Estimated by a model fitted to DFT

β-Ga2O3, Br on O's site next to C on Ga's site by ML-HSE06 (remark: shallow levels aren't counted) → transition level above valence band (+2/0) 3.94 eV
alpha-GaN, Ca substituting for Ga beside C in place of one N atom by ML-estimated HSE06 (remark: shallow levels aren't counted) → -1/-2 thermodynamic level (from VBM) 2.37 eV
β-Si3N4, nearest-neighbor pair of Ta at a Si site and Al replacing a Si atom by ML-predicted HSE06 (remark: shallow levels aren't counted) → -1/-2 level, VBM-referenced 5.08 eV
monoclinic HfO2, complex of substitutional Nb on the Hf site and Co at an interstitial site at nearest-neighbour separation by ML-estimated HSE06 (remark: shallow levels aren't counted) → +2/+1 level, VBM-referenced 3.39 eV
4H-SiC, Cr_i-F_i pair by ML-HSE06 (remark: shallow levels aren't counted) → transition level above valence band (+1/0) 1.56 eV
m-ZrO2, B substituting for Zr immediately neighbouring O at an interstitial site by ML-predicted HSE06 (remark: shallow levels aren't counted) → transition level above valence band (+1/0) 1.4 eV
wurtzite AlN, Hf in place of one Al atom paired with a Mn atom occupying an Al site by surrogate HSE06 (remark: shallow levels aren't counted) → position of the +3/+2 level above the VBM 0 eV